Estimated by a model fitted to DFT

Compound, Space group, System, Theory, Result
Si, Fd-3m, "Zr hopping via vacancies, diamond-cubic, on Si's site, paired with a vacancy of Si, charge +2", ML-HSE06, long-range migration barrier 2.31 eV
"SiGe, ordered as zinc blende (the real alloy is random)", -, complex of boron at a silicon site and a K_i interstitial, ML-predicted HSE06, binding energy evaluated at the valence band's top 0.36 eV